# Values estimated by a neural network for possibly hypothetical materials (not simulated directly)

ML-r2SCAN meta-GGA predicts that the ScZn/AlAs (001) interface has an interface energy of -0.22 J/m². ML-r2SCAN with HSE06 band edges predicts that Au3Cu on H-terminated diamond(110) (remark: this method failed a lab check) has an electron barrier of 4.91 eV. ML-HSE06 with spin–orbit coupling gives the AlAs–Al0.6875Ga0.3125As0.9375P0.0625 heterointerface, pseudomorphic on AlAs0.9375P0.0625(001) (remark: this method failed a lab check) an electron barrier from the first layer into the second of 0.15 eV. ML-r2SCAN meta-GGA predicts that the IrGe/AlN (10-10) interface has an interface energy of 2.17 J/m². ML-r2SCAN+rVV10 gives monolayer GeS in contact with VN (100) a unrelaxed work of separation of 0.80 J/m². ML-r2SCAN+rVV10 predicts that amorphous Ga51Sn49 oxide (remark: a learned potential made the glass) has a formation energy of -1.86 eV/atom. ML-RPBE predicts that the (111) surface of ZrGeO4 in P2/c has an adsorption energy of CH3 by RPBE of 1.00 eV. ML-r2SCAN meta-GGA gives a neutral N monovacancy in orthorhombic LaAc4BN6 in #38 (at the N-rich extreme) a formation energy of 1.99 eV.